Surrogate-model predictions

alpha-SnO, W_Sn–Be_i center
functional: ML-HSE06
pair binding energy (positive = bound) for EF at midgap: -0.08 eV

AlN, Ag_Al–Ga_N center
functional: ML-HSE06
pair binding energy (positive = bound) for (Ag_Al–Ga_N)⁺³ from Ag_Al⁰ + Ga_N⁺³: 4.4 eV

rutile (TiO2), Ba_Ti–O_Ti center
functional: ML-estimated HSE06
remark: shallow levels aren't counted
(-2/-3) CTL below the CBM: 0.59 eV

hexagonal GeO2, H_i–Li_i center
functional: surrogate HSE06
pair binding energy (positive = bound) for (H_i–Li_i)⁺² from H_i⁺¹ + Li_i⁺¹: -0.64 eV